* PrZn2 intermetallic (Imma): ML-r2SCAN reflectance at 550 nm 55.2 %
* magnesium aluminum rhodium oxide (Mg2AlRhO6) (Fm-3m): ML-r2SCAN reflectance at 550 nm 10.4 %